| Formula | Space group | System | Theory | Remark | Ionization energy of the deepest defect level, measured from the nearer band edge [eV] |
|---|---|---|---|---|---|
| periclase (MgO) | - | Cd in an interstitial position (Cd(i)) | ML-r2SCAN, against HSE06's band edges | - | 1.61 |
| AlInAs2 | P-4m2, No. 115 | Be dopant on an Al site (Be(Al)) | ML-r2SCAN+rVV10, against HSE06's band edges | - | 0.142 |
| Bi2Ag3K3 | R-3m, No. 166 | H in an interstitial position (H(i)) | ML-r2SCAN, against HSE06's band edges | - | 0.481 |
| InTa7O19 | P-6c2 | interstitial Fe | ML-r2SCAN, against HSE06's band edges | - | 1.45 |
| Nb2SiO5 | C2/m | O vacancy | ML-r2SCAN, against HSE06's band edges | - | 0.60 |
| DySrCsSe3 | P2_1/c, No. 14 | As dopant on a Se site (As(Se)) | ML-r2SCAN, against HSE06's band edges | 4f levels left out | 1.06 |
| MgSrO2 | R-3m, No. 166 | N in an interstitial position (N(i)) | ML-r2SCAN, against HSE06's band edges | - | 2.26 |
| GaVO4 | P3121 | O vacancy | ML-r2SCAN, against HSE06's band edges | - | 2.00 |
| Ti2HfO6 | P-31m, No. 162 | Al in an interstitial position (Al(i)) | ML-r2SCAN, against HSE06's band edges | - | 0.64 |
| Pr2NBr2Cl | Ibam, No. 72 | Au in an interstitial position (Au(i)) | ML-r2SCAN+rVV10, against HSE06's band edges | 4f levels left out | 1.19 |
| BeGeN2 | P-4m2, No. 115 | Ga dopant on a Ge site (Ga(Ge)) | ML-r2SCAN, against HSE06's band edges | - | 0.56 |
| NbTi2S2N3 | Cmcm, No. 63 | Al dopant on a Ti site (Al(Ti)) | ML-r2SCAN, against HSE06's band edges | - | 0.213 |
| HfZnCuCsS4 | Ama2, No. 40 | Ge dopant on a S site (Ge(S)) | ML-r2SCAN+rVV10, against HSE06's band edges | - | 1.37 |
| La2NHCl2 | Ibam | Se on Cl's site | ML-r2SCAN, against HSE06's band edges | - | 1.80 |
| Al2Ba3N4 | Pnna, No. 52 | C in an interstitial position (C(i)) | ML-r2SCAN+rVV10, against HSE06's band edges | - | 1.14 |
| InV4La3O16 | I4_1/amd, No. 141 | Zr dopant on an In site (Zr(In)) | ML-r2SCAN+rVV10, against HSE06's band edges | - | 0.89 |
| TaYO4 | P2/c, No. 13 | Cd dopant on an Y site (Cd(Y)) | ML-r2SCAN, against HSE06's band edges | - | 0.96 |
| Ca2HfO4 | Pbam | Ta on Hf's site | ML-r2SCAN, against HSE06's band edges | - | 1.24 |
| Ba2Si5N8 | Pmn2_1, No. 31 | Cl in an interstitial position (Cl(i)) | ML-r2SCAN, against HSE06's band edges | - | 1.48 |
| WSe2 | P63/mmc | As on Se's site | ML-r2SCAN+rVV10, against HSE06's band edges | - | 0.205 |
| CdMg3Se4 | P-43m, No. 215 | K dopant on a Mg site (K(Mg)) | ML-r2SCAN+rVV10, against HSE06's band edges | - | 1.16 |
| ZnCu2GeSeS3 | Cm, No. 8 | Cu self-interstitial (Cu(i)) | ML-r2SCAN, against HSE06's band edges | - | 0.295 |
| AlPaO4 | P-1, No. 2 | vacancy on the O sublattice (V(O)) | ML-r2SCAN, against HSE06's band edges | - | 1.42 |
| BiAl2P | I-42d, No. 122 | Ru in an interstitial position (Ru(i)) | ML-r2SCAN+rVV10, against HSE06's band edges | - | 0.57 |
| Ge3Si13 | P1, No. 1 | Zn dopant on a Ge site (Zn(Ge)) | ML-r2SCAN, against HSE06's band edges | - | 0.299 |
| GaY3O6 | R-3, No. 148 | H in an interstitial position (H(i)) | ML-r2SCAN, against HSE06's band edges | - | 2.30 |
| RhSiSe3 | R-3, No. 148 | H in an interstitial position (H(i)) | ML-r2SCAN+rVV10, against HSE06's band edges | - | 0.64 |
| SiO2 | P2_12_12_1, No. 19 | H in an interstitial position (H(i)) | ML-r2SCAN, against HSE06's band edges | - | 2.70 |
| PdMgS3 | R-3, No. 148 | Li dopant on a Mg site (Li(Mg)) | ML-r2SCAN+rVV10, against HSE06's band edges | - | 0.294 |
| CuIn2AsS2 | I-4m2 | interstitial H | ML-r2SCAN, against HSE06's band edges | - | 0.100 |
| HoSeBr | Pmmn | interstitial Sn | ML-r2SCAN+rVV10, against HSE06's band edges | 4f levels left out | 1.36 |